Estimates for ideal, clean interfaces

We ran ML-predicted r2SCAN+rVV10 on hexagonal Nb3Se4(10-10) covered by C15 NdMg2(110) and found that its W_sep is 1.76 J/m2.
When cubic ScPt3(111) covered by tetragonal TiAlN2(001) [rock salt (100)] is calculated with ML-predicted r2SCAN+rVV10, the W_sep is 3.18 J/m2.